Compound  Symmetry  Case  Method  Remark  Result
Rb4TiO4(0 2 1) surface  P21/c  -  ML-r²SCAN  -  ionization energy 3.02 eV
Pnma CaTiO3(100) on Fm-3m NaCl(100)  -  -  ML-r2SCAN+rVV10 with HSE06 band edges  -  valence offset (film less substrate) 0.62 eV
amorphous Ca16Sb40Te26Se18  -  -  ML-r2SCAN+rVV10  a learned potential made the glass  density 5.29 g/cm³
Ni4OF6  P4/mbm  -  ML-r2SCAN+U  -  estimated band gap 3.91 eV
β-Al0.25In0.25Ga1.5O3/β-In0.5Al1.5O3 heterojunction, strained to β-Al0.5Ga1.5O3 (001)  -  -  an ML model of a dielectric-dependent hybrid + spin-orbit coupling  this method failed a lab check  electron barrier from the first layer into the second 0.78 eV
LaMg3InAs4  Pnma  -  ML-HSEsol  -  static permittivity 21.3
titanium disulphide  P-3m1  P at the S position (P_S)  ML-DD-RSH-CAM  further charges may be stable  transition level above valence band (0/-1) 0.04 eV
fluorite CaF2(110) on hexagonal MoTe2(0001)  -  -  ML-r2SCAN+rVV10 with HSE06 band edges  -  valence offset (film less substrate) -3.89 eV